## intermetallic PtCu$_{7}$ (space group Fm-3m), Cu/Pt site exchange, charge: 0
ML-r²SCAN results
energy cost of swapping two nearby atoms: 0.10 eV

## scheelite-type ReKO$_{4}$, K/Re site exchange, charge: 0
ML-r2SCAN+U results
energy cost of swapping two nearby atoms: 6.63 eV

## BaLa3Pb (space group P21/c), Ba and La on each other's sites, charge: 0
ML-r²SCAN results
energy cost of swapping two nearby atoms: -0.05 eV

## lanthanum platinum arsenide La$_{2}$Pt$_{3}$As (space group Fmmm), As/Pt site exchange, charge: 0
ML-r²SCAN results
energy cost of swapping two nearby atoms: 1.20 eV

## BiCoTeO6 (space group P312), Co and Te on each other's sites, charge: 0
ML-r²SCAN results
energy cost of swapping two nearby atoms: 2.46 eV

## MgEu$_{4}$C$_{3}$P$_{2}$ (space group Pnma), C/Eu site exchange, charge: 0
ML-r²SCAN results
energy cost of swapping two nearby atoms: 5.25 eV

## intermetallic TiCuSn (space group F-43m), Sn/Ti site exchange, charge: 0
ML-r²SCAN results
energy cost of swapping two nearby atoms: 1.96 eV

## scandium germanide ScGe$_{2}$ (space group Cmcm), Ge/Sc site exchange, charge: 0
ML-r²SCAN results
energy cost of swapping two nearby atoms: 2.79 eV

## YPt2Ge2 (space group I4/mmm), Pt and Ge on each other's sites, charge: 0
ML-r²SCAN results
energy cost of swapping two nearby atoms: 1.44 eV

## Ti2Ni12P7 (space group P-6), Ti and Ni on each other's sites, charge: 0
ML-r²SCAN results
energy cost of swapping two nearby atoms: 1.22 eV

## Nb$_{4}$C$_{3}$Sb$_{2}$ (space group P-3m1), C/Sb site exchange, charge: 0
ML-r²SCAN results
energy cost of swapping two nearby atoms: 3.98 eV

## ordered AlAs$_{0.75}$P$_{0.25}$ (space group Pmm2), As/Al site exchange, charge: 0
ML-r2SCAN+rVV10 results
energy cost of swapping two nearby atoms: 3.18 eV

## silver iridium oxide Ag$_{4}$Ir$_{4}$O$_{13}$ (space group F-43m), Ag/Ir site exchange, charge: 0
ML-r²SCAN results
energy cost of swapping two nearby atoms: 2.03 eV

## Y2Cr4B5 (space group P-6m2), Cr and Y on each other's sites, charge: 0
ML-r²SCAN results
energy cost of swapping two nearby atoms: 3.47 eV

## Bi$_{12}$GeS$_{20}$ (space group I23), Bi/Ge site exchange, charge: 0
ML-r²SCAN results
energy cost of swapping two nearby atoms: 1.59 eV

## monoclinic LiHoCdP2 (space group P2/m), Cd_Li + Li_Cd antisite pair, charge: 0
ML-r²SCAN results
energy cost of swapping two nearby atoms: 0.65 eV

## C$_{16}$H$_{12}$Ag$_{2}$N$_{8}$ (space group P-1), C/N site exchange, charge: 0
ML-r2SCAN+rVV10 results
energy cost of swapping two nearby atoms: 1.04 eV

## intermetallic YScIn$_{6}$ (space group P4/mmm), Sc/In site exchange, charge: 0
ML-r²SCAN results
energy cost of swapping two nearby atoms: 0.89 eV

## yttrium copper silicide YCu$_{2}$Si (space group Pmmn), Si/Cu site exchange, charge: 0
ML-r²SCAN results
energy cost of swapping two nearby atoms: 0.97 eV

## Sc5Pd2In4 (space group Pbam), In and Pd on each other's sites, charge: 0
ML-r²SCAN results
energy cost of swapping two nearby atoms: 1.12 eV

## Ir$_{11}$MoV$_{8}$Mn$_{2}$Ti$_{2}$ (space group Fmmm), V/Mn site exchange, charge: 0
ML-r²SCAN results
energy cost of swapping two nearby atoms: -0.04 eV

## La$_{2}$GeTe$_{7}$ (space group Cmm2), Ge/La site exchange, charge: 0
ML-r2SCAN+rVV10 results
energy cost of swapping two nearby atoms: 1.71 eV

## scandium chromium silicide Sc$_{2}$Cr$_{4}$Si$_{5}$ (space group Ibam), Cr/Sc site exchange, charge: 0
ML-r²SCAN results
energy cost of swapping two nearby atoms: 1.50 eV

## ordered Cu$_{4}$Se$_{1.5}$S$_{1.5}$ (space group R-3m), Cu/Se site exchange, charge: 0
ML-r2SCAN+rVV10 results
energy cost of swapping two nearby atoms: 1.86 eV